Rough figures, taken from calculations and perturbed at random

approximate HSE06 hybrid DFT run on monoclinic HfO2 (P21/c), Al on Hf's site next to Ca on Hf's site (remark: the host may rearrange around Al_Hf–Ca_Hf(0); the host may rearrange around Ca_Hf(0)) finished: binding energy of the complex (Al_Hf^{0} + Ca_Hf^{0} -> (Al_Hf-Ca_Hf)^{0}, positive if bound) = 1.1 eV